Estimates, from a fitted model

For each compound: ML-estimated bulk modulus B [GPa]; ML-estimated atomic volume Ω [Å³]; ML-estimated shear modulus μ [GPa]; ML-estimated thermal conductivity [W/m·K]; ML-estimated point of fusion [K]
BaP: 37.3, 33.2, 19.9, 1.77, 1500
Ba3WN5Cl2: 48.0, 21.3, 20.4, 1.83, 1300
Ca2FeH6: 62, 9.69, 47.8, 4.17, 1400
Ni2TiS4: 80, 16.06, 40.4, 2.27, 1300
EuHO: 56, 14.32, 34.8, 3.27, 1400
MgSb (Pbca, orthorhombic): 42.0, 27.2, 23.6, 2.86, 980
EuGeSi2.85Ni0.15: 75, 19.88, 46.7, 8.4, 1200
Ge0.11Sn0.89Te: 37.2, 31.2, 19.7, 1.55, 940
GdFeS3: 81, 19.33, 37.0, 1.63, 1500
Gd0.97Tb0.03: 37.9, 33.2, 22.1, 6.7, 1500
Bi4GeO23Y10: 110, 14.60, 51, 1.74, 1800
Zn0.96Cu0.015Ni0.015Pb0.01CO3: 127, 9.52, 52, 3.35, 1100
CrOAg (Pmmn): 117, 13.05, 45.0, 7.2, 1600
Ba2Y0.4Eu0.6TaO6: 132, 15.23, 70, 2.89, 2500
HgS0.1Se0.9 (F-43m, cubic): 56, 27.7, 14.8, 0.80, 990
NdGdO3: 141, 14.96, 68, 2.09, 2400
Ag2Ga2Ge3Te16Tm6: 41.3, 28.8, 20.7, 0.66, 1200
Sn0.85Si0.15S2: 23.5, 24.3, 15.2, 1.86, 970
K6Ag2Mo3S13: 18.2, 27.0, 8.5, 1.05, 910
Mg5Ir2F18: 48.4, 11.97, 32.4, 3.39, 1000
SmSbO4: 157, 13.16, 66, 5.2, 2000
WSc2O6: 190, 11.54, 90, 8.2, 2300
Si0.7Ge0.3C1.017B0.015: 209, 10.86, 178, 98, 2300
LuCoSe3: 64, 20.5, 33.1, 1.92, 1400
AsI5: 9.0, 41.5, 5.2, 0.64, 380
Sn0.95W0.05N2: 207, 11.09, 133, 36.2, 1500
LaRu3 (Pm-3m, cubic): 149, 17.85, 36.3, 11.3, 1600
ZrO1.8Si0.2: 192, 12.06, 89, 4.03, 2300
Na2RhO3: 92, 11.15, 41.5, 3.91, 1200
H15Si2Ir5: 77, 8.64, 31.8, 9.3, 720
Zn6As5 (R-3c, rhombohedral): 66, 19.95, 35.1, 1.72, 1100
Co0.7Ru0.3: 221, 11.92, 108, 47.3, 1600